crystal; space group; theory; plasma frequency [eV]
HfCa; Pm-3m; ML-r²SCAN; 3.23
Cr3MnB8; R-3m; ML-r²SCAN; 2.66
Ca₆ScSi₂Pd₉; Amm2, orthorhombic; ML-r²SCAN; 3.31
BiY₂S; R3m, rhombohedral; ML-r²SCAN; 2.89
AuPd₂Sr₄; Cm, monoclinic; ML-r²SCAN; 2.44
Y2ZnCo3Ge3; C2/m; ML-r²SCAN; 2.16
Hf₃ScGe₁₂; P4mm, tetragonal; ML-r²SCAN; 4.54
CrMoAs₄; Cm, monoclinic; ML-r²SCAN; 1.51
Mg₁₅Li; P6̄m2, hexagonal; ML-r²SCAN; 5.96
BiCdAs; P3m1, trigonal; ML-r2SCAN+rVV10; 5.56
Al₅Fe₂Mg₄; P2/m, monoclinic; ML-r²SCAN; 3.97
Hf₂TlS₄; I4mm, tetragonal; ML-r²SCAN; 2.78
TiCo3Ni4Ir4S; P4/mmm; ML-r²SCAN; 3.49
Zn₅Rh₆Mo; Cmmm, orthorhombic; ML-r²SCAN; 3.40
Cu₂HfMg; Fm3̄m, cubic; ML-r²SCAN; 5.00
Y3Hf8Nb6Ga4; P-6m2; ML-r²SCAN; 2.40
Ga₄Cu₂Ti₃; C2/m, monoclinic; ML-r²SCAN; 2.93
ZnOs₆As₄; P6̄m2, hexagonal; ML-r²SCAN; 2.98
Co₁₅Si₂SnP₆; P4/mmm, tetragonal; ML-r2SCAN+rVV10; 2.52
Y₅Zr₂Ga₂GeIr₃; Pmm2, orthorhombic; ML-r²SCAN; 2.76
SrLa2Ni2Sn3Pd; P3m1; ML-r²SCAN; 2.85
Be₈Co₅Si₈Ni₃; I4/mmm, tetragonal; ML-r²SCAN; 3.75
ZnCoYGe₂; Pmma, orthorhombic; ML-r²SCAN; 3.21
Y₆Si₇Ge₇Rh₄; P4/mmm, tetragonal; ML-r²SCAN; 3.22